Estimated by a model fitted to DFT

- Ba2ZrS4(001) with a BaAgSb(10-10) overlayer: surrogate r2SCAN+rVV10 work of separation 0.6 J/m²
- Fm-3m Pd(111) on Fm-3m Pb(110): surrogate r2SCAN+rVV10 work of separation 2.6 J/m²
- I41/amd Sn(101) on Pm-3m MgPd(111): surrogate r2SCAN+rVV10 work of separation 2.4 J/m²
- CaZn2P2(0001) with a Co2FeAl(111) overlayer: surrogate r2SCAN+rVV10 (remark: this method failed a lab check: work of separation) work of separation 3 J/m²
- FeNi(001) with a PrB6(111) overlayer: surrogate r2SCAN+rVV10 work of separation 3 J/m²
- P63/mmc NiSb(0001) on Fm-3m NaCl(100): surrogate r2SCAN+rVV10 (remark: this method failed a lab check: work of separation) work of separation 0.7 J/m²
- Ba3V2O8(0001) with a GaF3(10-14) overlayer: surrogate r2SCAN+rVV10 work of separation 0.5 J/m²
- P4/mbm V3B2(100) on Fd-3m ZnCr2O4(100): surrogate r2SCAN+rVV10 (remark: this method failed a lab check: work of separation) work of separation 4.4 J/m²
- Ccce AuSn4(010) on P-6m2 NbN(10-10): surrogate r2SCAN+rVV10 work of separation 1.2 J/m²
- ScPt3(111) with a ScAl3(110) overlayer: surrogate r2SCAN+rVV10 work of separation 3.6 J/m²
- ScAuSn(110) with a TiW(100) [bcc (100)] overlayer: surrogate r2SCAN+rVV10 (remark: this method failed a lab check: work of separation) work of separation 3 J/m²
- YScO3(110) with a Mg(10-10) overlayer: surrogate r2SCAN+rVV10 (remark: this method failed a lab check: work of separation) work of separation 1.2 J/m²
- VN(100) with a CuAl2(101) overlayer: surrogate r2SCAN+rVV10 work of separation 1.6 J/m²
- In(101) with a TiW(111) [bcc (111)] overlayer: surrogate r2SCAN+rVV10 work of separation 2.9 J/m²
- Co(0001)/SnO2-terminated BaSnO3(001): surrogate r2SCAN+rVV10 (remark: this method failed a lab check: a work of adhesion's change between two substrates) work of separation 2 J/m²
- Co2B(101) with an AuSn4(010) overlayer: surrogate r2SCAN+rVV10 work of separation 2.7 J/m²
- Ca(111)/Pd2Si(0001): surrogate r2SCAN+rVV10 (remark: this method has passed no lab check, and failed one on pairs that react) work of separation 2.3 J/m²
- Im-3m Fe(110) on F-43m BeSe(110): surrogate r2SCAN+rVV10 (remark: this method failed a lab check: work of separation) work of separation 1.5 J/m²
- R-3m B6O(0001) on C2/c CaAl4O7(100): surrogate r2SCAN+rVV10 work of separation 1.8 J/m²
- KNdTe2(0001) with a LuIr2(111) overlayer: surrogate r2SCAN+rVV10 (remark: this method failed a lab check: work of separation) work of separation 0.8 J/m²
- CdZnTe2(100) [zincblende (110)] with a RhSi(100) overlayer: surrogate r2SCAN+rVV10 (remark: this method failed a lab check: work of separation) work of separation 0.9 J/m²
- Fd-3m ZnCr2O4(100) on R-3m Cs2O(10-14): surrogate r2SCAN+rVV10 work of separation 1.6 J/m²
- TiSi2(001) (Cmcm) with an IrGe(101) overlayer: surrogate r2SCAN+rVV10 work of separation 3.3 J/m²
- Ni3Sn4(001) with a SrGa4(112) overlayer: surrogate r2SCAN+rVV10 work of separation 1.5 J/m²
- MgB2(0001) with a TiSe2(0001) overlayer: surrogate r2SCAN+rVV10 work of separation 1.4 J/m²
- ZrRu(100) with a HfRu(110) overlayer: surrogate r2SCAN+rVV10 work of separation 4.7 J/m²
- ZrSi(010) with a ScAl3(100) overlayer: surrogate r2SCAN+rVV10 work of separation 2.7 J/m²
- Mo5Si3(101) with a Ti2InN(0001) overlayer: surrogate r2SCAN+rVV10 work of separation 4.4 J/m²
- BaZnF4(010) with a SrSnO3(001) overlayer: surrogate r2SCAN+rVV10 work of separation 1 J/m²
- P-3m1 Ta2C(0001) on Im-3m Cs(110): surrogate r2SCAN+rVV10 work of separation 0.9 J/m²
- Re(0001)/GaN(11−20): surrogate r2SCAN+rVV10 (remark: this method failed its lab check) work of separation 2.5 J/m²
- Fm-3m Cu(110) on P63/mmc Be(0001): surrogate r2SCAN+rVV10 work of separation 3.1 J/m²